ML estimates for real and hypothetical materials

CeO8SrV2 (P-3m1) / ML-r2SCAN with spin–orbit coupling / spin-splitting parameter α of the conduction band 0.0000 eV Å
SrNbSi (P4/nmm) / ML-r2SCAN meta-GGA / speed of sound (longitudinal) 4.31 km s⁻¹
CCa2GaNi (P3m1) / ML-r2SCAN meta-GGA / elastic tensor component C33 148 GPa
C10H11CoNO8 (P-1) / ML-r2SCAN+rVV10 shifted to the HSE06 gap / direct absorption onset at α = 10 μm⁻¹ 4.25 eV